Properties predicted by machine learning for known or invented materials.

Sb in Fm-3m, no. 225, Zn in dilute solid solution
functional: ML-r2SCAN
heat of solution from its element: 0.25 eV